Machine-learning estimates, not calculations

Within surrogate HSE06, Zn on Al's site next to interstitial Li in α-Al2O3 (R-3c) (remark: shallow levels aren't counted) is found to have a (0/+) charge transition level above the VBM of 0.59 eV. Within ML-predicted HSE06, Y on Zn's site next to Zn on Ga's site in InGaZnO4 (P2/m) (an ordered alloy) (remark: shallow levels aren't counted) is found to have a (0/+) charge transition level above the VBM of 0.28 eV.